Machine-learning estimates, not calculations

We ran ML-predicted HSE06 on a complex of Be in place of one Si atom and S at a Si site in 4H-SiC and found that its pair binding energy at total charge 0 is 2.11 eV.